# Approximate values from a learned model for real and hypothetical materials (not calculations)

With ML-r2SCAN, we obtain for Mg2ScAl4Cu2Ag3 in P4/mmm a bandwidth of hyperbolic dispersion of 0.000 eV.

With ML-r2SCAN, we obtain for CaGa$_{2}$Si$_{2}$ in Pnma, no. 62 a bandwidth of hyperbolic dispersion of 0.000 eV.

With ML-r2SCAN, we obtain for Y$_{2}$RhPt$_{3}$Sn$_{4}$ in P-4m2, no. 115 a bandwidth of hyperbolic dispersion of 0.000 eV.

With ML-r2SCAN, we obtain for Be$_{2}$Nb$_{3}$GaAg$_{5}$Pd$_{6}$ in Cmm2, no. 35 a bandwidth of hyperbolic dispersion of 0.000 eV.